Estimates, from a fitted model

For each compound: ML-estimated band gap [eV]; ML-estimated melting point [K]; ML-estimated bulk modulus K [GPa]
CoAsO₄ | 2.15, 1136, 61
GdSc₂O₄Br | 4.97, 2186, 100
MgP₂ | 2.12, 1277, 51
CaV1.88P0.12O6 | 2.62, 1367, 78
La₁.₃Ti₀.₇O₂.₂₈N₀.₆₆ | 2.40, 2101, 150
In1.2GaAg3As0.8Se6 | 1.37, 999, 45
Pb₂Si₄O₉F₂ | 5.01, 1316, 75
PrRbSe₄ (P4/nbm) | 1.65, 1225, 35
Ba₀.₁₄Sr₀.₈₆TiO₃ | 3.30, 2115, 160
RbSmF₄ | 10.08, 1256, 49
Cd₀.₉₉Pb₀.₀₁S | 2.45, 1665, 61
K₀.₉Na₀.₁AsO₂ | 4.03, 810, 26
CsFe0.9Co0.1I3 (P63/mmc) | 2.25, 786, 13
AgAsP₂S₆ | 2.12, 761, 23
Ga₂Gd₂B₂C₂O₅ | 3.25, 1508, 110
CuAsS₆ | 2.05, 598, 21